Machine-learning estimates, not calculations

Formula; Case; Method; Result
wurtzite GaN; 1NN complex of Y on the Ga sublattice with As substituting for N; surrogate HSE06; binding energy (positive if they attract) (Fermi level at the valence band's top) 0.01 eV
monoclinic HfO2; nearest-neighbour configuration of a single Fe atom replacing Hf and Y on the Hf sublattice; ML-estimated HSE06; neutral binding energy 0.76 eV
zinc-blende GaAs; first-neighbour pair formed by a single Ga atom replacing As and substitutional Mg on the Ga site; surrogate HSE06; binding energy (positive if they attract) (Ga_As(+1) + Mg_Ga(-1) + h⁺ → Ga_As–Mg_Ga(+1)) 0.84 eV
SiC; vacancy-mediated In_Si (V_Si partner), q = +3, 4H; surrogate r2SCAN; diffusion barrier 5.54 eV